a-Si0.49Sr0.31La0.2O1.59 by ML-DFT-r2SCAN (remark: a learned potential made the glass) -> formation energy per atom -3.26 eV per atom
La2O2Se(0001)/K2PtS2(011) stack, fit 2 by ML-r2SCAN+rVV10 (remark: this method failed a lab check) -> work of separation 0.43 J m-2
amorphous Ge17Sb22Te61 by ML-r2SCAN+rVV10 (remark: a learned potential made the glass) -> Young's modulus of elasticity 21.8 GPa
orthorhombic HfZrBi intermetallic (Pnma) by ML-DFT-r2SCAN -> shear modulus 41.6 GPa
fcc Co(111)/CaMg2Bi2(0001) stack by ML-r2SCAN+rVV10 (remark: this method failed a lab check) -> work of separation 1.71 J m-2
monoclinic Ag4Zn2Al3 intermetallic (C2/m) by ML-DFT-r2SCAN -> E_f -0.01 eV per atom
monoclinic ScSb15Cl48 (Cm) by ML-HSE06+D3 -> E_f -1.05 eV per atom
trigonal Be9Co6Ni7Pt6 intermetallic (P-3m1), (01-11) surface plane by ML-DFT-r2SCAN -> surface energy per unit area 2.36 J m-2
AgFeO(SeO3) (Pbca) by ML-r2SCAN+U -> bulk modulus 77 GPa
amorphous Co64Fe10Hf18Zr8 alloy by ML-DFT-r2SCAN (remark: a learned potential made the glass; the modulus is about 15% above a fully relaxed glass's) -> Young's modulus of elasticity 134 GPa
a-Ta0.53Hf0.25Si0.22O2.265 by ML-r2SCAN+rVV10 (remark: a learned potential made the glass) -> Young's modulus of elasticity 90 GPa
cubic Ni3AsB (Pm-3m), (111) surface plane by ML-DFT-r2SCAN -> work function 5.08 eV
a-Si0.61Y0.2Al0.19OxNy (N/(N+O) = 0.3) by ML-r2SCAN+rVV10 (remark: a learned potential made the glass) -> density 3.34 g/cm³
SrGa2Pt3 (P4212), (001) surface by ML-DFT-PBEsol -> surface energy per unit area 1.22 J m-2
monoclinic sodium manganese titanium sulfide (Na2Mn2TiS6) (C2/m) by ML-DFT-HSE06 -> estimated energy band gap 0.76 eV
triclinic Ba2PN3 (P-1), lanthanum substituting for barium by ML-PBE0 (remark: further charges may be stable) -> transition level ε(+1/0) measured from the VBM 2.81 eV
triclinic Zn5Nb(PO4)6 (P1) by ML-DFT-HSE06 -> estimated energy band gap 1.23 eV
monoclinic strontium manganese sulfide (Sr5MnS6) (C2/m) by ML-DFT-r2SCAN -> shear modulus 33.8 GPa
NiBi2/ZnO(000-1) interface by ML-r2SCAN with HSE06 band edges (remark: this method failed a lab check) -> n-SBH 0.54 eV
Fm-3m TiN(100) on F-43m ZnS(100), fit 2 by ML-r2SCAN+rVV10 with HSE06 band edges (remark: this method failed a lab check) -> n-SBH 0.88 eV
a-Mg8Sb11Te81 by ML-r2SCAN+rVV10 (remark: a learned potential made the glass) -> density 5.64 g/cm³
La3N4H3 (P2), neutral N vacancy, N-rich by ML-DFT-r2SCAN -> formation energy 0.92 eV
tetragonal NiCu5Au4 intermetallic (P4/mmm) by ML-DFT-r2SCAN -> estimated energy band gap 0.00 eV
Fm-3m MgO(100) on Fm-3m NaCl(100) by ML-r2SCAN+rVV10 with HSE06 band edges -> valence band offset E_v(MgO) − E_v(NaCl) 1.31 eV
monoclinic calcium vanadium oxide (Ca3V2O8) (C2) by ML-r2SCAN+U and HSE06 -> ion-clamped dielectric constant 3.44
monoclinic AgPOSe (P21) by ML-DFT-r2SCAN -> electron effective mass m* 0.85 m₀
monoclinic GeS2 (P21/c), fluorine substituting for sulfur, under the most favorable growth conditions for the defect by ML-r2SCAN+rVV10 with HSE06 band edges (remark: further charges may be stable) -> E_form (E_F at midgap) 1.18 eV
monoclinic Ni5Rh4Co intermetallic (C2/m) by ML-DFT-r2SCAN -> plasma energy ħω_p 5.09 eV
SrLaSi2As2Pd4 (P4mm) by ML-DFT-r2SCAN -> plasma energy ħω_p 4.27 eV
rhombohedral Cd3Ge2S6O4 (R3m), sulfur vacancy hopping, ion charge: -2, path: the easiest by ML-r2SCAN+rVV10 on a learned potential's paths -> migration energy 0.82 eV
SrLaPd (Cmcm), (010) surface by ML-DFT-r2SCAN -> surface energy per unit area 0.35 J m-2
a-Ti0.33Si0.31Pb0.23Bi0.13O1.705 by ML-DFT-r2SCAN (remark: a learned potential made the glass) -> ε(0) 16.7